Approximate values: calculated results with some random noise added.

This section concerns LaPt₅/GaAs(110) (remark: this method failed its lab check), whose p-type Schottky barrier height in approximate r2SCAN with HSE06 band edges is about 0.5 eV.
The p-type Schottky barrier height obtained with approximate r2SCAN with HSE06 band edges for AuZn/O-terminated diamond(111) (remark: this method failed its lab check) is about 1.9 eV.
The entry for the Ir(110)–1L-GeSe interface (remark: the sheet didn't stay whole; this method failed a lab check: a barrier's change between two contacts, against spectra) records the approximate r2SCAN+rVV10 with HSE06 band edges p-type Schottky barrier height as about 1.05 eV.
This section concerns YCu₅/GaN(101̄0) (remark: this method failed its lab check), whose p-type Schottky barrier height in approximate r2SCAN with HSE06 band edges is 2.0 eV.
[approximate r2SCAN+rVV10 with HSE06 band edges] The p-type Schottky barrier height for cubic SrTl(110)/zinc-blende BeTe(110) (remark: this method failed a lab check: a barrier's change between two metals on one substrate) is 1.04 eV.
Entry for 3C-SiC with an amorphous Ba₀.₉Al₀.₁O₁.₀₅ overlayer (remark: a learned potential made the glass; this method failed its lab check): approximate r2SCAN with hybrid band edges valence band offset (VBO, hole barrier) = 0.2 eV.
As for hexagonal Pd₂Ge(101̄0)/monoclinic HfS₃(001) (remark: this method failed a lab check: a barrier's change between two metals on one substrate), the p-type Schottky barrier height with approximate r2SCAN+rVV10 with HSE06 band edges comes out at about 1.50 eV.
Evaluating the p-type Schottky barrier height for LaSi₂/BP(110) (remark: this method failed a lab check: a barrier's change between two contacts on one III–V crystal; this method failed a lab check: a barrier's change between two nitrides or other such compounds on Si or Ge) with approximate r2SCAN with HSE06 band edges gives 0.41 eV.
At the approximate r2SCAN with HSE06 band edges level, the p-type Schottky barrier height for AuGa₂/Ga₂AsP(001) (remark: this method failed a lab check: a barrier's change between two contacts on one III–V crystal; this method failed a lab check: a barrier's change between two nitrides or other such compounds on Si or Ge) is 0.51 eV.
We report the approximate r2SCAN+rVV10 with HSE06 band edges p-type Schottky barrier height for orthorhombic TiSi(210)/cubic SnTe(100) (remark: this method failed a lab check: a barrier's change between two metals on one substrate) as -0.5 eV.
Turning to the W(100)–1L-antimonene interface (remark: the sheet didn't stay whole; this method failed a lab check: a barrier's change between two contacts, against spectra), the approximate r2SCAN+rVV10 with HSE06 band edges p-type Schottky barrier height amounts to about 0.52 eV.
The entry for VP4 on β-Ga2O3(001) (remark: this method failed its lab check) records the approximate r2SCAN with HSE06 band edges p-type Schottky barrier height as about 4.00 eV.
The table lists the approximate r2SCAN with HSE06 band edges p-type Schottky barrier height for AuCu/Ge(111) (remark: this method failed its lab check) as about 0.41 eV.
At the approximate r2SCAN+rVV10 with HSE06 band edges level, the p-type Schottky barrier height for Pm-3m TaIr3(100) on Fm-3m NaCl(100) (remark: this method failed a lab check: a barrier's change between two metals on one substrate) is 4.71 eV.
Q: What is the approximate r2SCAN with HSE06 band edges p-type Schottky barrier height for Zr₂Si/Si(001), with interfacial Hf (remark: this method failed its lab check)? A: about 0.4 eV.
Note on largely disordered PbTa on amorphous ZrO2 with 7 O/nm² between them (remark: a learned potential made the glass; doubtful): p-type Schottky barrier height with approximate r2SCAN with HSE06 band edges is about 3.6 eV.
Entry for cubic ScPt₃(111)/hexagonal perovskite Ba₅Ta₄O₁₅(0001) (remark: this method failed a lab check: a barrier's change between two metals on one substrate): approximate r2SCAN+rVV10 with HSE06 band edges p-type Schottky barrier height = 3.77 eV.
The p-type Schottky barrier height that approximate r2SCAN+rVV10 with HSE06 band edges assigns to CsCl-type SmRh(110)/cubic Ca₃BiN(110) (remark: this method failed a lab check: a barrier's change between two metals on one substrate; 4f levels left out) is about 0.0 eV.
